Surrogate-model predictions

cubic Li2Te (110) on a trigonal MgAl2C2 (10-11) substrate by surrogate r2SCAN+rVV10 -> work of interfacial separation 0.5 J m⁻²
B2 TiRe (100) on an orthorhombic W2C (101) substrate by surrogate r2SCAN+rVV10 -> work of interfacial separation 6.8 J m⁻²